Estimates, from a fitted model

Columns: ML-estimated thermal conductivity [W/(m K)]; ML-estimated Debye temperature Θ_D [K]; ML-estimated energy of formation [eV per atom]
CuLa₄Sb₂P₂Se₁₃: 0.66 212 -1.18
Ga₄Se₃: 1.6 254 -0.59
Zr6CN9: 5.2 487 -1.54
Si3CoP4: 11 586 -0.38
Ag₀.₃C₂.₇ClF₂: 1.3 188 -0.61
Tm3Ga5O12: 7.0 525 -2.95
Rb₂SCl₄: 0.63 154 -1.40
ScSi₂HO₆: 6.0 622 -3.07
ScLuO3: 3.3 492 -3.91
PdBr: 8 158 -0.36
NiCeSb: 2.4 247 -0.93
Ca0.6Sr0.4F2: 4.1 436 -4.23
AgPSe2 (Fm-3m): 0.8 183 -0.13
CsBrF₄: 0.57 139 -1.71
SrSb₂CO₆: 1.4 278 -1.93
Ce₀.₅₂Nd₀.₄₈B₆: 46 699 -0.53